Estimated by a model fitted to DFT

Formula, Functional, Remark, Work of separation [J/m²]
Pm-3m YMg(100) on Pnma Cr3C2(100), ML-estimated r²SCAN+rVV10, -, 3.66
trigonal tantalum hemicarbide (01-11)/tetragonal zinc silicon arsenide (100) interface, ML-estimated r²SCAN+rVV10, this method failed a lab check: work of separation, 1.71
trigonal tellurium(10-10)/rhombohedral lithium cobalt oxide (0001) interface, ML-estimated r²SCAN+rVV10, -, 0.49
monoclinic SrBi2O4(100)/hexagonal KSnAs(10-10) interface, ML-estimated r²SCAN+rVV10, -, 0.34
fcc copper(111)/cubic AuZn(100) interface, ML-estimated r²SCAN+rVV10, -, 2.99
La(111) on Al-ended V2AlC(0001) (211 MAX structure), ML-estimated r²SCAN+rVV10, "this method has passed no lab check, and failed one on pairs that react", 2.36
rutile iridium oxide (100)/rock-salt sodium hydride (100) interface, ML-estimated r²SCAN+rVV10, this method failed a lab check: work of separation, 0.89
Fm-3m ScSe(100) on P-6m2 WC(10-11), ML-estimated r²SCAN+rVV10, -, 2.82
C15 ScNi2(110)/β-Mn-type Mo3Al2C(110) interface, ML-estimated r²SCAN+rVV10, -, 4.67
fcc lead(110)/orthorhombic TlAgTe(001) interface, ML-estimated r²SCAN+rVV10, this method failed a lab check: work of separation, 0.78
P63/mmc Pt2Si3(0001) on Pnma NiSi(001), ML-estimated r²SCAN+rVV10, -, 2.51
hexagonal Ti2AlC(0001)/cubic indium antimonide (111)B interface, ML-estimated r²SCAN+rVV10, this method failed a lab check: work of separation, 3.2
Al3Sc(111) on SrVO3(110) (cubic perovskite structure), ML-estimated r²SCAN+rVV10, "this method has passed no lab check, and failed one on pairs that react", 1.64
R-3m SrCN2(01-12) on R-3c LaAlO3(10-14), ML-estimated r²SCAN+rVV10, -, 1.27
B2 TbMg(100)/orthorhombic Bi2TeO5(100) interface, ML-estimated r²SCAN+rVV10, this method failed a lab check: work of separation, 3.62
bcc lithium(110)/tetragonal SrGa4(101) interface, ML-estimated r²SCAN+rVV10, -, 1.89
bcc sodium(111)/cubic barium stannate (110) interface, ML-estimated r²SCAN+rVV10, this method failed a lab check: work of separation, 1.44
titanium disilicide (010) [Fddd]/rhombohedral Ti5Al2C3(0001) interface, ML-estimated r²SCAN+rVV10, -, 4.04
hexagonal ruthenium(0001)/L10 NbIr(110) interface, ML-estimated r²SCAN+rVV10, -, 5.52
cubic Ba3SnO(111)/β-Mo2N(100) interface, ML-estimated r²SCAN+rVV10, -, 1.81
Pnma PtGe(101) on Pnma Sb2S3(101), ML-estimated r²SCAN+rVV10, this method failed a lab check: work of separation, 0.98
tetragonal Si3Ge(112) [diamond structure (110)]/tetragonal AlGaAs2(100) [zincblende (110)] interface, ML-estimated r²SCAN+rVV10, -, 2.39
orthorhombic silicon diselenide (010)/zinc-blende zinc telluride (100) interface, ML-estimated r²SCAN+rVV10, -, 0.35
orthorhombic Nb3B4(001)/fcc thorium(110) interface, ML-estimated r²SCAN+rVV10, -, 3.32
cubic Pd3Sn(110)/tetragonal InGaAs2(001) [zincblende (100)] interface, ML-estimated r²SCAN+rVV10, this method failed a lab check: work of separation, 1.99
I4mm BaSrTi2O6(110) [perovskite (100)] on F-43m ZnSe(100), ML-estimated r²SCAN+rVV10, -, 1.14
L12 ThRh3(110)/tetragonal manganese dioxide (110) interface, ML-estimated r²SCAN+rVV10, this method failed a lab check: work of separation, 2.86
rhombohedral nickel subsulfide (01-12)/cubic titanium carbide (100) interface, ML-estimated r²SCAN+rVV10, -, 2.59
tetragonal Nb5Te4(100)/silica(001) [P41212] interface, ML-estimated r²SCAN+rVV10, this method failed a lab check: work of separation, 1.06
Pm-3m YZn(111) on Fm-3m HoTe(100), ML-estimated r²SCAN+rVV10, -, 1.58
R-3c Ti2O3(0001) on F-43m YNiBi(110), ML-estimated r²SCAN+rVV10, this method failed a lab check: work of separation, 1.88
Fm-3m Pt(110) on Pm-3n Mo3Si(110), ML-estimated r²SCAN+rVV10, -, 6.23